Surrogate-model predictions

ML-HSE06 gives a vacancy on the Al sublattice as a nearest neighbour of Na on the Al sublattice in θ-Al2O3 (remark: shallow levels aren't counted) a ε(-3/-4) − E_V of 2.79 eV. surrogate HSE06 predicts that Sn at a site normally held by Ga directly beside a single Cr interstitial in β-Ga2O3 (remark: shallow levels aren't counted) has a transition level for +4/+3 relative to the VBM of 1.02 eV.